# Values estimated by a neural network for possibly hypothetical materials

Compound & Space group & Functional & Remark & Estimated energy band gap [eV] \\
\hline
Nb6Hf3Gd4Nd8O36 & C2/m, monoclinic & ML-HSE06 hybrid DFT & 4f levels left out & 1.50 \\